Machine-learning estimates, not calculations

Si, Vac_{Si}-Fe_{i} complex; estimated hybrid DFT (HSE06); E_b for (Vac_{Si}-Fe_{i})^+1 formed from Vac_{Si}^0 + Fe_{i}^+1 (positive means attraction): 1.51 eV
alpha-quartz GeO2 in P3121, P_{Ge}-Li_{i} complex; ML-estimated hybrid DFT (HSE06); E_b for neutral pair from neutral constituents (positive means attraction): 2.53 eV
ordered Hf0.5Zr0.5O2 in Pc, Ti_{Zr}-Zn_{Zr} complex, ordered alloy; ML-estimated hybrid DFT (HSE06); E_b for (Ti_{Zr}-Zn_{Zr})^+2 formed from Ti_{Zr}^+1 + Zn_{Zr}^+1 (positive means attraction): 0.32 eV
4H-SiC, Vac_{Si}-mediated Ta_{Si} diffusion, neutral charge state; ML-hybrid DFT (HSE06); migration barrier: 5.18 eV
Ge, Sn_{Ge}-N_{i} complex; estimated hybrid DFT (HSE06) (remark: shallow levels aren't counted); (+1/0) charge transition level above the VBM: 0.29 eV
cubic Y2O3 in Ia-3, Ag_{Y}-C_{O} complex; estimated hybrid DFT (HSE06) (remark: shallow levels aren't counted); (−3/−4) charge transition level above the VBM: 4.82 eV
ordered crystalline ZnGaInO4, Re_{i} migration, 3+ charge state; ML-estimated DFT (r2SCAN); migration barrier: 1.48 eV
monoclinic ZrO2, Ba_{Zr}-Be_{Zr} complex; ML-hybrid DFT (HSE06); E_b for (Ba_{Zr}-Be_{Zr})^-4 formed from Ba_{Zr}^-2 + Be_{Zr}^-2 (positive means attraction): 0.28 eV
AlN, As_{N}-Ti_{Al} complex; estimated hybrid DFT (HSE06); E_b for (As_{N}-Ti_{Al})^+3 formed from As_{N}^+2 + Ti_{Al}^+1 (positive means attraction): -0.63 eV
C in Fd-3m, Al migration by the vacancy mechanism, diamond-cubic, on C's site, paired with a vacancy of C, charge -1; ML-predicted hybrid DFT (HSE06); migration barrier: 8.25 eV
zinc-blende BAs, As_{B}-Cl_{i} complex; ML-hybrid DFT (HSE06) (remark: shallow levels aren't counted); (+1/0) charge transition level above the VBM: 1.43 eV
zircon-type ZrSiO4, Pd_{i} migration, neutral charge state; ML-DFT (r2SCAN); migration barrier: 0.14 eV
monoclinic HfO2 in P21/c, Li_{Hf}-W_{Hf} complex; ML-estimated hybrid DFT (HSE06) (remark: shallow levels aren't counted); (−3/−4) charge transition level below the CBM: 0.07 eV
bixbyite In2O3 in Ia-3, Ni_{In}-S_{O} complex; estimated hybrid DFT (HSE06) (remark: shallow levels aren't counted); (+5/+3) charge transition level above the VBM: 1.07 eV
low quartz (SiO2), Be_{Si}-S_{O} complex; ML-estimated hybrid DFT (HSE06) (remark: shallow levels aren't counted); (+3/+2) charge transition level above the VBM: 0.65 eV
β-Ga2O3, P_{i} migration, 1- charge state; surrogate DFT (r2SCAN); migration barrier: 0.99 eV
rutile TiO2, Cl_{O}-Mn_{Ti} complex; ML-predicted hybrid DFT (HSE06); E_b for (Cl_{O}-Mn_{Ti})^0 formed from Cl_{O}^+1 + Mn_{Ti}^-1 (positive means attraction): 0.17 eV
ZnO, Sb_{Zn}-H_{i} complex; ML-estimated hybrid DFT (HSE06); E_b for E_F at the CBM (positive means attraction): 0.1 eV
Si2N2O in Cmc21, P_{Si}-Sr_{Si} complex; ML-hybrid DFT (HSE06); E_b for E_F at the CBM (positive means attraction): -1.42 eV
zinc-blende BN, Vac_{B}-mediated Ge_{B} diffusion, 2- charge state; surrogate DFT (r2SCAN); migration barrier: 3.56 eV
CuAu-I ordered InGaAs2 in P-4m2, N on As's site next to interstitial C, an ordered alloy; surrogate hybrid DFT (HSE06); E_b for (N_{As}-C_{i})^0 formed from N_{As}^0 + C_{i}^0 (positive means attraction): 1.2 eV
θ-Al2O3, Sb_{i} migration, neutral charge state; ML-estimated DFT (r2SCAN); migration barrier: 0.24 eV
zinc-blende Si0.5Ge0.5, Ga_{Ge}-N_{i} complex, ordered alloy; ML-predicted hybrid DFT (HSE06) (remark: shallow levels aren't counted); (0/−1) charge transition level above the VBM: 0.72 eV
MgO in Fm-3m, La on Mg's site next to a vacancy of Mg; surrogate hybrid DFT (HSE06); E_b for (La_{Mg}-Vac_{Mg})^+1 formed from La_{Mg}^+1 + Vac_{Mg}^0 (positive means attraction): 0.72 eV
beta-Si3N4, Hf_{Si}-Sc_{Si} complex; ML-predicted hybrid DFT (HSE06) (remark: shallow levels aren't counted); (+1/0) charge transition level below the CBM: 5.61 eV
LiTaO3 in R3c, Ge migration by the interstitial mechanism, rhombohedral, charge 0; ML-predicted hybrid DFT (HSE06); migration barrier: 0.78 eV
Cu2O in Pn-3m, indium substitutional on copper paired with the vanadium interstitial; ML-predicted hybrid DFT (HSE06); E_b for (In_{Cu}-vanadium_{i})^+1 formed from In_{Cu}^0 + vanadium_{i}^+1 (positive means attraction): 0.29 eV
2H-WSe2, Ca_{W}-Vac_{Se} complex; ML-estimated hybrid DFT (HSE06); E_b for neutral pair from neutral constituents (positive means attraction): 1.47 eV
zinc-blende ZnS, Ta_{i} migration, 2+ charge state; estimated DFT (r2SCAN); migration barrier: 1.22 eV
GaN, As_{Ga}-H_{i} complex; ML-predicted hybrid DFT (HSE06); E_b for E_F at the VBM (positive means attraction): -0.85 eV
GaAs, Li_{Ga}-N_{As} complex; surrogate hybrid DFT (HSE06); E_b for (Li_{Ga}-N_{As})^-1 formed from Li_{Ga}^-1 + N_{As}^0 (positive means attraction): 0.69 eV
ZnTe, Mg_{i} migration, neutral charge state; ML-DFT (r2SCAN); migration barrier: 0.97 eV